## V3Nb/ZrO2
ML-r2SCAN results
remark: a learned potential made the glass; this method failed a lab check
effective work function: 3.9 eV

## crystalline Al3Ag on amorphous Al2O3
ML-r2SCAN results
remark: a learned potential made the glass; this method failed a lab check
effective work function: 3.6 eV

## TiSi on amorphous HfO2
ML-r2SCAN results
remark: a learned potential made the glass; this method failed a lab check
effective work function: 3.7 eV

## crystalline SnC/Al2O3, with 7 interfacial O atoms per nm²
ML-r2SCAN results
remark: a learned potential made the glass; this method failed a lab check
effective work function: 4.7 eV

## MgSi/HfO2
ML-r2SCAN results
remark: a learned potential made the glass; this method failed a lab check
effective work function: 3.3 eV

## crystalline V3HfN4/Al2O3
ML-r2SCAN results
remark: a learned potential made the glass; this method failed a lab check
effective work function: 3.5 eV

## crystalline V3HfN4 on amorphous ZrO2
ML-r2SCAN results
remark: a learned potential made the glass; this method failed a lab check
effective work function: 3.7 eV

## CrMn/Al2O3
ML-r2SCAN results
remark: a learned potential made the glass; this method failed a lab check
effective work function: 4.2 eV

## Cu3Ir/Al2O3, with 4.5 interfacial O atoms per nm²
ML-r2SCAN results
remark: a learned potential made the glass; this method failed a lab check
effective work function: 5.6 eV

## Ti3Tl/ZrO2
ML-r2SCAN results
remark: a learned potential made the glass; this method failed a lab check
effective work function: 3.8 eV

## Al3Os on amorphous ZrO2 with 7 O/nm² between them
ML-r2SCAN results
remark: a learned potential made the glass; this method failed a lab check
effective work function: 3.6 eV

## TiRh/SiO2
ML-r2SCAN results
remark: a learned potential made the glass; this method failed a lab check
effective work function: 4.0 eV

## InNb on amorphous Al2O3 with 7 O/nm² between them
ML-r2SCAN results
remark: a learned potential made the glass; this method failed a lab check
effective work function: 4.9 eV

## crystalline Y3Hf/ZrO2, with 2 interfacial O atoms per nm²
ML-r2SCAN results
remark: a learned potential made the glass; this method failed a lab check
effective work function: 3.5 eV

## crystalline Ti3ZrN4/SiO2
ML-r2SCAN results
remark: a learned potential made the glass; this method failed a lab check
effective work function: 3.4 eV

## Co/HfSiO4
ML-r2SCAN results
remark: a learned potential made the glass; this method failed a lab check
effective work function: 4.5 eV

## Au3Mo on amorphous Al2O3
ML-r2SCAN results
remark: a learned potential made the glass; this method failed a lab check
effective work function: 4.7 eV

## IrNi on amorphous HfSiO4
ML-r2SCAN results
remark: a learned potential made the glass; this method failed a lab check
effective work function: 4.8 eV

## Cu3Mn/HfSiO4
ML-r2SCAN results
remark: a learned potential made the glass; this method failed a lab check
effective work function: 4.2 eV

## crystalline HfC/SiO2
ML-r2SCAN results
remark: a learned potential made the glass; this method failed a lab check
effective work function: 4.3 eV

## Ir3Ba/SiO2
ML-r2SCAN results
remark: a learned potential made the glass; this method failed a lab check
effective work function: 3.0 eV

## crystalline ReHfN2/Al2O3
ML-r2SCAN results
remark: a learned potential made the glass; this method failed a lab check
effective work function: 4.6 eV

## Zr3Lu on amorphous Al2O3
ML-r2SCAN results
remark: a learned potential made the glass; this method failed a lab check
effective work function: 3.6 eV

## SrCa/HfO2
ML-r2SCAN results
remark: a learned potential made the glass; this method failed a lab check
effective work function: 3.2 eV